Crystal & Space group & System & Functional & Defect formation enthalpy ΔHf [eV] \\
\hline
Nb5V2Ge4Mo5 & P-6 & neutral Mo-site vacancy (v(Mo)), Mo-rich chemical potentials & ML-DFT (r2SCAN) & 2.13 \\
Nb3ScC4 & Pm-3m & neutral C-site vacancy (VC), C-rich chemical potentials & ML-DFT (r2SCAN) & 0.00 \\